Estimates, from a fitted model

For each compound: ML-estimated bulk modulus [GPa]; ML-estimated Debye temperature [K]
TbNb6Si5 is 170 490
Ba(FePb3)4 (Im-3) is 49.4 149
Ti2CoN is 201 560
C6 Lu1 is 157 492
AgPH₉C₂ is 11.9 249
Ge1 Na1 Se3 Sm1 is 35.0 209
Ce3 Ga2 is 45.7 193
Cl1 H4 N1 O6 Sb4 is 29.9 236
Ce2 O5 Sn1 is 132 377
Fe1 Ho3 O6 is 158 422
Hg2Mn4O15 is 26.5 213
Cd4OCl6 (P42/nmc) is 34.2 179
C1 Ni4 is 211 392
Bi2 Cd2 Yb1 is 43.5 142
Cr2 Na1 O8 Y1 is 87 398
V3Fe3CoO13 is 107 497
Re₀.₂₅Fe₀.₇₅ is 232 455
Mn₃.₉Co₀.₁Ta₂O₉ is 154 420
Cs3 O8 Sc1 V2 is 46.1 295
Nd1 P1 Se4 is 35.4 203
C1 Ir2 S1 is 216 290
Ta₁₂W₀.₂₅Mo₀.₇₅O₃₃ is 177 391
Bi1 Na1 O8 Te2 is 92 357
La₀.₉₄Bi₀.₀₆Ni₁.₉₁Ga₂ is 94 250
Eu₀.₉₅Nd₀.₀₅VO₄ is 122 389
IrN (iridium mononitride) is 335 392
Ni(BrO₃)₂ (nickel bromate) is 32.0 288
Ba₃Sb₂ (tribarium diantimonide) (No. 164) is 28.2 157
Ag2 C4 Mn1 O4 is 45.2 261
Ca3 Sb7 Ta3 (No. 13) is 64 209
BaHfF₆ (barium hexafluorohafnate) (No. 225) is 45.4 248
Bi1 Co1 O3 Si3 is 83 370